Approximate values from a learned model for materials that may not exist:

TlAuSe in Cmcm, (1 0 0) surface plane | ML-DFT (r2SCAN) | ionisation energy 4.91 eV
AgZnInTe3 in Cm, (0 0 1) surface plane | ML-DFT (r2SCAN) | ionisation energy 5.25 eV
Fr2KScBr6 in Fm-3m, (3 3 1) surface plane | ML-r2SCAN+rVV10 | ionisation energy 6.10 eV
Tl2InAlP4 in I-4, (100) surface | ML-r2SCAN+rVV10 | ionisation energy 5.28 eV
TbRhO3 in Pnma, (0 1 1) surface plane | ML-DFT (r2SCAN) (remark: 4f levels left out) | ionisation energy 4.30 eV
Na8Mg3Co2Te9 in P-6m2, (30-31) surface plane | ML-DFT (r2SCAN) | ionisation energy 4.16 eV
MgSeS3 in P6_3, (10-10) surface plane | ML-r2SCAN+rVV10 | ionisation energy 5.94 eV
Zn2SiS2Cl4 in Ibam, (1 0 0) surface plane | ML-DFT (r2SCAN) | ionisation energy 6.85 eV
GdBi3O6 in Pa-3, (201) surface | ML-r2SCAN+rVV10 | ionisation energy 4.85 eV
trirutile Al2TeO6, (1 0 1) surface plane | ML-DFT (r2SCAN) | ionisation energy 7.56 eV
C10H16Cl6 in C2/c, (1 1 0) surface plane | ML-DFT (r2SCAN) | ionisation energy 6.73 eV
MgBe2O3 in I-4m2, (1 1 6) surface plane | ML-DFT (r2SCAN) | ionisation energy 6.09 eV
LiSnI in Pnnm, (0 1 0) surface plane | ML-r2SCAN+rVV10 | ionisation energy 4.43 eV
Ba3PtZrS6 in C2/c, (0 1 0) surface plane | ML-r2SCAN+rVV10 | ionisation energy 3.22 eV
Ca5Sn2P6 in Pbam, (1 1 1) surface plane | ML-DFT (r2SCAN) | ionisation energy 3.57 eV
CsVO3 (caesium metavanadate) in Pbcm, (0 0 1) surface plane | ML-r2SCAN+U | ionisation energy 6.45 eV
Te5W5Au20S8O12 in P2_13, (2 1 0) surface plane | ML-DFT (r2SCAN) | ionisation energy 5.56 eV
ZnTi2MoO8 in P2/c, (1 0 1) surface plane | ML-r2SCAN+rVV10 | ionisation energy 7.97 eV
Rb4AgBr5 in I4, (1 0 0) surface plane | ML-r2SCAN+rVV10 | ionisation energy 5.29 eV
HgCdAlTe3 in C2221, (131) surface | ML-r2SCAN+rVV10 | ionisation energy 5.35 eV
InVO4 in I41/amd, (100) surface | ML-DFT (r2SCAN) | ionisation energy 8.08 eV
Ti2Cu2GeO7 in P-1, (1 0 1) surface plane | ML-r2SCAN+rVV10 | ionisation energy 5.57 eV
doubly ordered perovskite NaYNiWO6, (0 0 1) surface plane | ML-DFT (r2SCAN) | ionisation energy 4.91 eV
Rb2Zn5As4 in Cmcm, (1 0 0) surface plane | ML-DFT (r2SCAN) | ionisation energy 2.87 eV